{"compound": "Bi3SbY4", "space_group": "Pm-3m", "system": "(100) face", "method": "ML-r²SCAN+rVV10", "work function [eV]": 3.98}
{"compound": "PbTiO3/Ca0.5Pb0.5Sn0.75Ge0.25O3 interface, (001) orientation, at the in-plane lattice constant of SrTiO3", "method": "an ML model of a dielectric-dependent hybrid+SOC", "remark": "this method failed a lab check", "hole barrier from the first layer into the second [eV]": 0.34}
{"compound": "W15.5P10.8O73.6 glass", "method": "ML-r²SCAN with HSE06's shift", "remark": "a learned potential made the glass; this method failed a lab check", "estimated Tauc gap [eV]": 4.00}
{"compound": "Al2Co3W", "space_group": "P4/mmm", "system": "Co hopping between interstitial positions, path: the easiest", "method": "ML-r²SCAN on a learned potential's paths", "migration barrier [eV]": 0.40}
{"compound": "CaNiTa4O12", "space_group": "Cmmm", "method": "ML-PBE0", "energy of formation [eV per atom]": -2.88}
{"compound": "Ge22Al8Ti3.5La1.4O65.1 glass", "method": "ML-DFT-r2SCAN", "remark": "a learned potential made the glass", "formation energy [eV/atom]": -2.48}
{"compound": "W20.9In6.6O72.5 glass", "method": "ML-r²SCAN+rVV10", "remark": "a learned potential made the glass", "formation energy [eV/atom]": -2.18}
{"compound": "CoSnSr", "space_group": "I41md", "system": "(213) face", "method": "ML-DFT-r2SCAN", "surface energy [J/m²]": 0.78}
{"compound": "Ag6GaPd", "space_group": "I4/mmm", "system": "(105) face", "method": "ML-DFT-r2SCAN", "surface energy [J/m²]": 1.01}
{"compound": "In2O10Sr2Ta3", "space_group": "I4/mmm", "method": "ML-r²SCAN+rVV10", "energy of formation [eV per atom]": -2.82}
{"compound": "InAsP (P content 75%)/InAlAs (In content 68.75%) interface, (001) orientation, at the in-plane lattice constant of GaAs", "method": "ML-HSE06+SOC", "remark": "this method failed a lab check", "electron barrier from the first layer into the second [eV]": 0.13}
{"compound": "Br11Fe2FrLi2Ni", "space_group": "P63/mmc", "method": "ML-DFT-HSE06", "estimated band gap [eV]": 2.38}